{"formula": "ordered NdY3Si0.75Sn2.25Te9S3", "sg": "No. 2", "case": "pair of Si_S and S_Si antisite defects, charge: 0", "xc": "ML-DFT (r2SCAN)", "ΔE for site exchange of a nearby atom pair [eV]": 3.3}
{"formula": "Na2SrSi2MoO9", "sg": "No. 1", "case": "pair of Sr_Mo and Mo_Sr antisite defects, charge: 0", "xc": "ML-DFT (r2SCAN)", "ΔE for site exchange of a nearby atom pair [eV]": 5.0}
{"formula": "K2Ca(TeO3)2", "sg": "No. 166", "case": "pair of Te_Ca and Ca_Te antisite defects, charge: 0", "xc": "ML-DFT (r2SCAN)", "ΔE for site exchange of a nearby atom pair [eV]": 2.9}
{"formula": "SrCaGe", "sg": "No. 62", "case": "pair of Ca_Sr and Sr_Ca antisite defects, charge: 0", "xc": "ML-DFT (r2SCAN)", "ΔE for site exchange of a nearby atom pair [eV]": 0.4}
{"formula": "Ta5CoSn4Au2", "sg": "No. 5", "case": "pair of Co_Au and Au_Co antisite defects, charge: 0", "xc": "ML-DFT (r2SCAN)", "ΔE for site exchange of a nearby atom pair [eV]": 0.1}
{"formula": "Hf3Ir", "sg": "No. 223", "case": "pair of Ir_Hf and Hf_Ir antisite defects, charge: 0", "xc": "ML-DFT (r2SCAN)", "ΔE for site exchange of a nearby atom pair [eV]": 1.8}
{"formula": "Ga16MoSi15O48", "sg": "No. 149", "case": "pair of Si_Ga and Ga_Si antisite defects, charge: 0", "xc": "ML-DFT (r2SCAN)", "ΔE for site exchange of a nearby atom pair [eV]": 0.4}
{"formula": "ordered Mg2Zr2.5Ti2.5O12", "sg": "No. 2", "case": "pair of Mg_Zr and Zr_Mg antisite defects, charge: 0", "xc": "ML-DFT (r2SCAN)", "ΔE for site exchange of a nearby atom pair [eV]": 0.5}
{"formula": "MgCrSi2", "sg": "No. 55", "case": "pair of Cr_Si and Si_Cr antisite defects, charge: 0", "xc": "ML-DFT (r2SCAN)", "ΔE for site exchange of a nearby atom pair [eV]": 1.9}
{"formula": "LiNb7O12", "sg": "No. 14", "case": "pair of Nb_Li and Li_Nb antisite defects, charge: 0", "xc": "ML-DFT (r2SCAN)", "ΔE for site exchange of a nearby atom pair [eV]": 2.5}
{"formula": "ullmannite-type PdSbSe", "case": "pair of Pd_Sb and Sb_Pd antisite defects, charge: 0", "xc": "ML-DFT (r2SCAN)", "ΔE for site exchange of a nearby atom pair [eV]": 2.5}
{"formula": "Ca4AgC3", "sg": "No. 194", "case": "pair of Ag_Ca and Ca_Ag antisite defects, charge: 0", "xc": "ML-DFT (r2SCAN)", "ΔE for site exchange of a nearby atom pair [eV]": 2.2}
{"formula": "CuInCr4Se8", "sg": "No. 216", "case": "pair of Cu_In and In_Cu antisite defects, charge: 0", "xc": "ML-DFT (r2SCAN)", "ΔE for site exchange of a nearby atom pair [eV]": 0.6}
{"formula": "HfTi2Mn9", "sg": "No. 166", "case": "pair of Mn_Ti and Ti_Mn antisite defects, charge: 0", "xc": "ML-DFT (r2SCAN)", "ΔE for site exchange of a nearby atom pair [eV]": 0.8}
{"formula": "BiTbTe3", "sg": "No. 160", "case": "pair of Bi_Tb and Tb_Bi antisite defects, charge: 0", "xc": "ML-r2SCAN+rVV10", "ΔE for site exchange of a nearby atom pair [eV]": -0.1}
{"formula": "Cr3GeN4", "sg": "No. 221", "case": "pair of Ge_Cr and Cr_Ge antisite defects, charge: 0", "xc": "ML-DFT (r2SCAN)", "ΔE for site exchange of a nearby atom pair [eV]": 0.9}
{"formula": "Sc2Cu12P7", "sg": "P-6", "case": "Sc and Cu on each other's sites, charge: 0", "xc": "ML-DFT (r2SCAN)", "ΔE for site exchange of a nearby atom pair [eV]": 1.9}
{"formula": "Tl3Co(NO2)6", "sg": "Fm-3", "case": "Co and Tl on each other's sites, charge: 0", "xc": "ML-r2SCAN+U", "ΔE for site exchange of a nearby atom pair [eV]": 2.7}
{"formula": "Sc8Cu3Ag2Pt3", "sg": "P-62m", "case": "Ag and Pt on each other's sites, charge: 0", "xc": "ML-DFT (r2SCAN)", "ΔE for site exchange of a nearby atom pair [eV]": 0.1}
{"formula": "LuVO4", "sg": "I41/amd", "case": "Lu and V on each other's sites, charge: 0", "xc": "ML-DFT (r2SCAN)", "ΔE for site exchange of a nearby atom pair [eV]": 6.5}
{"formula": "Mg2ScPaN4", "sg": "P2/m", "case": "Pa and Sc on each other's sites, charge: 0", "xc": "ML-DFT (r2SCAN)", "ΔE for site exchange of a nearby atom pair [eV]": -0.1}
{"formula": "InNbO4", "sg": "Cmmm", "case": "In and Nb on each other's sites, charge: 0", "xc": "ML-r2SCAN+U", "ΔE for site exchange of a nearby atom pair [eV]": 0.5}
{"formula": "Sr4Ta2O9", "sg": "No. 176", "case": "pair of Ta_Sr and Sr_Ta antisite defects, charge: 0", "xc": "ML-DFT (r2SCAN)", "ΔE for site exchange of a nearby atom pair [eV]": 3.9}
{"formula": "AuNi2", "sg": "No. 225", "case": "pair of Ni_Au and Au_Ni antisite defects, charge: 0", "xc": "ML-DFT (r2SCAN)", "ΔE for site exchange of a nearby atom pair [eV]": 0.2}